ML estimates for materials that may not exist:

[ML-r2SCAN+rVV10 shifted to the HSE06 gap] tetragonal Cs2GeHgO4 (space group #121): estimated offset of the absorption onset above the band gap = 0.40 eV
[ML-r2SCAN+U shifted to the HSE06 gap] trigonal BaF6MgPd (space group #163): estimated offset of the absorption onset above the band gap = 0.05 eV
[ML-r2SCAN+rVV10 shifted to the HSE06 gap] tetragonal ordered Rb0.5Na0.5SeH (space group #87): estimated offset of the absorption onset above the band gap = 0.08 eV
[ML-r2SCAN shifted to the HSE06 gap] Ra2ZnMoN4 (space group Pmn21): estimated offset of the absorption onset above the band gap = 0.26 eV
[ML-r2SCAN+rVV10 shifted to the HSE06 gap] orthorhombic C10H10O12Mn2 (space group #33): estimated offset of the absorption onset above the band gap = 0.05 eV
[ML-r2SCAN+rVV10 shifted to the HSE06 gap] orthorhombic Ag2GeS3 (space group #36): estimated offset of the absorption onset above the band gap = 0.19 eV
[ML-r2SCAN+rVV10 shifted to the HSE06 gap] monoclinic BaLaSb2Se6 (space group #14): estimated offset of the absorption onset above the band gap = 0.45 eV
[ML-r2SCAN shifted to the HSE06 gap] rhombohedral O5Si2Tl2 (space group #155): estimated offset of the absorption onset above the band gap = 0.15 eV
[ML-r2SCAN shifted to the HSE06 gap] monoclinic Ba2O18Ru4Ti3 (space group #14): estimated offset of the absorption onset above the band gap = 0.10 eV
[ML-r2SCAN shifted to the HSE06 gap] triclinic NpO6Rb2Tl3 (space group #2): estimated offset of the absorption onset above the band gap = 0.48 eV
[ML-r2SCAN+rVV10 shifted to the HSE06 gap] monoclinic HgRb2Se4Zn2 (space group #12): estimated offset of the absorption onset above the band gap = 0.58 eV
[ML-r2SCAN shifted to the HSE06 gap] hexagonal GdIn2O4 (space group #185): estimated offset of the absorption onset above the band gap = 0.39 eV
[ML-r2SCAN+rVV10 shifted to the HSE06 gap] orthorhombic B2BaCl2H14 (space group #30): estimated offset of the absorption onset above the band gap = 0.16 eV
[ML-r2SCAN+rVV10 shifted to the HSE06 gap] rhombohedral Cl3Cu3F7I3Mn12 (space group #148): estimated offset of the absorption onset above the band gap = 0.41 eV
[ML-r2SCAN+U shifted to the HSE06 gap] ZrCoO4 (space group C2/m): estimated offset of the absorption onset above the band gap = 0.12 eV
[ML-r2SCAN shifted to the HSE06 gap] monoclinic Ba3Ca2Li10O20Pb3Ti2 (space group #5): estimated offset of the absorption onset above the band gap = 0.34 eV